| compound | functional | remark | n-type barrier height [eV] |
|---|---|---|---|
| I4/mmm In(001) on I4/mcm TlInSe2(110) | ML-r²SCAN+rVV10 with HSE06 band edges | this method failed a lab check | 0.2 |
| hexagonal NiSb (10$\bar{1}$1) on orthorhombic perovskite BaTiO$_3$ (100) | ML-r²SCAN+rVV10 with HSE06 band edges | this method failed a lab check | 0.4 |